Neural-network predictions for known or invented materials (not simulated directly):

| crystal | symmetry | case | method | remark | ionization energy [eV] |
|---|---|---|---|---|---|
| AlFeGe2O7 | P-1 | (010)-oriented surface | ML-r2SCAN | - | 7.13 |
| TaH6C2O2Br3 | P-1 | (01-1) surface | ML-r2SCAN | - | 6.70 |
| Pa2BaS6 | P-31m | (2-1-12)-oriented surface | ML-r2SCAN | - | 6.13 |
| WCrAcO6 | Pna21 | (310)-oriented surface | ML-r2SCAN+U | - | 5.23 |
| C3O6N8 | P21212 | (100)-oriented surface | ML-r2SCAN | - | 7.77 |
| YLaSb2Se6 | P21/c | (100)-oriented surface | ML-r2SCAN | - | 5.32 |
| Au2K4Te2S | I-42m | (101)-oriented surface | ML-r2SCAN | - | 3.63 |
| CdB2Te4 | Pccn | (010) surface | ML-r2SCAN | - | 5.05 |
| Al2MgSe4 | I-4 | (110)-oriented surface | ML-r2SCAN | - | 6.23 |
| Y2O2SiN2 | Immm | (015)-oriented surface | ML-r2SCAN | - | 4.62 |
| Al2NiS4 | P-3m1 | (10-13)-oriented surface | ML-r2SCAN+U+rVV10 | - | 5.63 |
| AlBP3 | Pnma | (001)-oriented surface | ML-r2SCAN | - | 5.04 |
| DyOBr | P4/nmm | (101)-oriented surface | ML-r2SCAN | 4f levels left out | 6.63 |
| Zn2CdCaTe4 | R3m | (11-20)-oriented surface | ML-r2SCAN | - | 5.35 |
| Al5Bi3S12 | Ia-3d | (110)-oriented surface | ML-r2SCAN | - | 6.17 |
| ZnAl2S4 | P1 | (101) surface | ML-r2SCAN | - | 6.53 |
| KAuS2 | C2/m | (101) surface | ML-r2SCAN+rVV10 | - | 5.12 |
| Ag3Ge5As6 | I-43m | (211)-oriented surface | ML-r2SCAN+rVV10 | - | 5.01 |
| LiZnGaAs2 | Fdd2 | (100) surface | ML-r2SCAN | - | 4.55 |
| Ba7I2Br12 | I4/mmm | (105) surface | ML-r2SCAN | - | 6.49 |
| V2S5 (vanadium(V) sulfide) | C2/m | (001)-oriented surface | ML-r2SCAN+rVV10 | - | 5.84 |
| Ca2Ba3Si2As6 | C2/c | (11-1)-oriented surface | ML-r2SCAN | - | 3.37 |
| Al14Sc2Mg3Si3N22 | Cm | (010)-oriented surface | ML-r2SCAN | - | 4.92 |
| Al2GeO2N2 | Imma | (101)-oriented surface | ML-r2SCAN+rVV10 | - | 5.81 |